* Er5Si3/Ga2AsP (001) contact: ML-r2SCAN interface energy -0.97 J/m²
* Ta2C/ZnSe (001) contact: ML-r2SCAN interface energy 0.98 J/m²
* AuGa2/ZnO (000-1) contact: ML-r2SCAN interface energy 0.69 J/m²
* YCu2 on ZnS(110): ML-r2SCAN interface energy -1.36 J/m²